Surrogate-model predictions

R3m NiS(10-11) grown on P-3m1 SiTe2(01-11) / surrogate r2SCAN+rVV10 / W_sep: 0.58 J/m²
Fm-3m Au(100) grown on P6_3/mmc Ti2AlN(0001) / surrogate r2SCAN+rVV10 / W_sep: 4.47 J/m²